Machine-learning estimates, not calculations

- Fm-3m YSe(100) on I41/amd Mo2N(100): ML-estimated r2SCAN+rVV10 work of separation 1.7 J/m^2
- Heusler Co2MnGe(110) grown on rhombohedral NaHF2(01-12): ML-estimated r2SCAN+rVV10 (remark: this method failed a lab check: work of separation) work of separation 0.5 J/m^2
- cubic YPd3(111) grown on trigonal Sb2Te(0001): ML-estimated r2SCAN+rVV10 work of separation 1.6 J/m^2
- Fm-3m Ir(111) on Fm-3m LuS(100): ML-estimated r2SCAN+rVV10 work of separation 3.3 J/m^2
- Pnma PtGe(001) on P21/m HfSe3(101): ML-estimated r2SCAN+rVV10 (remark: this method failed a lab check: work of separation) work of separation 1 J/m^2
- tetragonal CuAu(101) grown on tetragonal Pd4Se(100): ML-estimated r2SCAN+rVV10 work of separation 3 J/m^2
- cubic Ir(110) grown on tetragonal Zr5Te4(100): ML-estimated r2SCAN+rVV10 work of separation 3.7 J/m^2
- hexagonal Be(10-11) grown on β-BaO2H2(001): ML-estimated r2SCAN+rVV10 (remark: this method failed a lab check: work of separation) work of separation 0.4 J/m^2
- Pnma LaScO3(100) on P21/c XeF4(10-2): ML-estimated r2SCAN+rVV10 work of separation 2.6 J/m^2
- bcc Mo(110) grown on orthorhombic RuB2(110): ML-estimated r2SCAN+rVV10 work of separation 5 J/m^2
- Pnnm CaBr2(100) on C2/m ZnV2O6(10-1): ML-estimated r2SCAN+rVV10 work of separation 0.4 J/m^2
- Cmcm SrSn(001) on P63/mmc Ho(0001): ML-estimated r2SCAN+rVV10 work of separation 1.6 J/m^2